Neural-network predictions for possibly hypothetical materials (not first-principles results):

When In on Ta's site in ZnTa2O6 (space group Pbcn) (in the growth that favours it most) is calculated with ML-r2SCAN with HSE06 band edges (remark: further charges may be stable), the formation energy with Fermi level in mid gap is 1.00 eV.
We ran ML-r2SCAN+rVV10 with HSE06 band edges on a S dopant on a Cl site (S_Cl) in In2Ta3Cl9 (space group C2/m, no. 12) (at the allowed chemical potentials that minimize its formation energy) (remark: further charges may be stable) and found that its formation energy with Fermi level in mid gap is -0.13 eV.